These calculated values have been blurred a little, so none is exact.

The approximate r2SCAN+rVV10 with HSE06 band edges number for the conduction-band offset (top layer minus the bottom layer) of the ZrS$_{3}$/WSe$_{2}$ vdW heterojunction is about -1.1 eV.
System: the Au impurity in Co at T = 550 K; functional: approximate DFT (r2SCAN); grain boundary segregation free energy: about -1.04 eV.
Here the conduction-band offset (top layer minus the bottom layer) for the GeI$_{2}$/HfS$_{3}$ vdW heterojunction is given by approximate r2SCAN+rVV10 with HSE06 band edges as 1.3 eV.
At the approximate HSE06 + SOC level, the conduction-band offset (second layer minus the first layer) for AlAs0.4375Sb0.5625/GaAs0.1875Sb0.8125 on InP(001) is about 0.1 eV.
Based on approximate DFT (r2SCAN), the dopant energy at the interface relative to that in bulk In$_{0.5}$Al$_{0.5}$As for a substitutional Be impurity (Al or In site) at the In$_{0.5}$Al$_{0.5}$As/InP(001) interface (impurity sheet density 1.43×10¹⁴ cm⁻²) is estimated at -0.06 eV.
For a system consisting of the interface of Al$_{0.25}$Ga$_{0.75}$N grown on (0001) GaN, the approximate hybrid DFT (HSE06) conduction-band offset (Al$_{0.25}$Ga$_{0.75}$N minus GaN) is about 0.3 eV.
The approximate HSE06 + SOC conduction-band offset (second layer minus the first layer) for the GaAsSb (Sb content 6.25%)/InGaP (In content 31.25%) heterojunction on a (001) GaAs substrate is about 0.41 eV.
In the approximate DFT (r2SCAN) description of interstitial Li at the Si$_{0.75}$Ge$_{0.25}$/Si(001) interface (impurity sheet density 1.69×10¹⁴ cm⁻²) (remark: the alloy is an ordered stand-in), the ΔE (interstitial in Si$_{0.75}$Ge$_{0.25}$ interior minus main interface site) is about 0.0 eV.
With exchange and correlation described by approximate hybrid DFT (HSE06), the E$_{b}$ (neutral pair from neutral constituents, positive = bound) for Ga replacing Zr neighboring La replacing Zr (GaZr–LaZr) in monoclinic zirconium(IV) oxide (remark: the host may rearrange around Ga_Zr–La_Zr(0)) is 1.87 eV.
The approximate r2SCAN+rVV10 with HSE06 band edges result for the valence-band offset (bottom layer minus the top layer) of the MoS$_{2}$/MoTe$_{2}$ vdW heterojunction (remark: this method failed a lab check: barrier for holes) is 1.10 eV.
Approximate DFT (r2SCAN) ΔE (interstitial in AlN interior minus main interface site) for an interstitial copper atom at the interface of AlN grown on (0001)-oriented GaN (impurity sheet density 2.85×10¹⁴ cm⁻²): 0.56 eV.
We report the approximate r2SCAN (VASP, relaxed, force limit: 0.01, spin orbit: False) segregation energy E$_{seg}$ from the bulk for the Se dopant occupying void site 3, surrounded by 2 Hf and 5 Si atoms, in the film of amorphous-Hf$_{0.50}$Si$_{0.50}$-on-Si contact sample 4 as -0.2 eV.
The approximate hybrid DFT (HSE06) result for the transition level ε(0/1-) measured down from the CBM of P replacing Se neighboring Ta replacing W (PSe–TaW) in 2H-tungsten(IV) selenide is 0.7 eV.
The approximate r2SCAN+rVV10 with HSE06 band edges data give the conduction-band offset (top layer minus the bottom layer) for the GaS/PbFI vdW heterojunction as 0.6 eV.
